Surrogate-model predictions

Q: What does ML-predicted HSE06 hybrid DFT give for the Si_O–Ni_i center in monoclinic hafnia (P21/c) (remark: shallow levels aren't counted)?
A: The transition level above valence band (+1/0) is 3.01 eV.